Estimated by a model fitted to DFT

[estimated r²SCAN+rVV10] Mo(110) on TiO2(001) (anatase structure) (remark: this method failed a lab check: a work of adhesion's change between two substrates): work of separation = 2.22 J/m²